A fitted model's guesses for possibly hypothetical materials:

Formula	Method	Remark	Formation energy relative to the pure elements [eV per atom]
SnGeOx glass (Sn:Ge = 60:40)	ML-r²SCAN+rVV10	a learned potential made the glass	-1.7
amorphous Nb95Zn5 oxide	ML-r²SCAN+rVV10	a learned potential made the glass	-2.8
amorphous B47H29Si20N4 at 1.835 g/cm³	ML-r²SCAN+rVV10	a learned potential made the glass	0.0
Ta0.54Bi0.46Ox glass	ML-r²SCAN+rVV10	a learned potential made the glass	-2.4